ML estimates for materials that may not exist (not simulated directly)

## monolayer GeSe on graphite
ML-r2SCAN+rVV10 results
unrelaxed work of separation W_sep: 0.37 J/m²

## Tl2NaInI4 (P2/m)
ML-DFT-HSE06 results
predicted energy gap: 2.00 eV

## Cs2NaRh(CN)6 (No. 14), (010) surface, from the bulk band edges
ML-DFT-HSE06 results
ionization potential: 8.94 eV

## CH4LiO3P (No. 14)
ML-r2SCAN+rVV10 results
shear modulus: 13.7 GPa

## a-GeAsSe (atomic ratio Ge:As:Se = 27:45:28)
ML-r2SCAN+rVV10 results
remark: a learned potential made the glass
ΔE_f: -0.01 eV atom⁻¹

## ZrTiWO7 (No. 14)
ML-r2SCAN+rVV10 results
formation energy from the elements: -3.04 eV atom⁻¹

## Ca3S2O (No. 9)
ML-r2SCAN and r2SCAN+rVV10 results
ion-clamped dielectric constant: 3.79

## In0.5Ga0.5As0.875P0.125/In0.375Al0.0625Ga0.5625P grown on GaAs0.875Sb0.125(001)
ML-HSE06+SOC results
remark: this method failed a lab check
VBO (In0.5Ga0.5As0.875P0.125 − In0.375Al0.0625Ga0.5625P): 0.47 eV

## AgAlSe2 (No. 8), Mg-for-Al substitution
ML-DFT-HSE06 results
remark: further charges may be stable
trap level E_t − E_v (0/-): 0.09 eV

## B24SbAs23 (P31m), Sb on B's site, in the growth that favours it most
ML-r2SCAN+rVV10 with HSE06 band edges results
remark: further charges may be stable
defect formation energy E^f for a mid-gap Fermi level: 3.92 eV

## Nb2Ni6Hg2O7F13 (Pmm2)
ML-r2SCAN+U results
bulk modulus B: 118 GPa

## a-GeSbSeS (atomic ratio Ge:Sb:Se:S = 10:24:24:42)
an ML model of a learned potential results
ρ: 3.96 g/cm3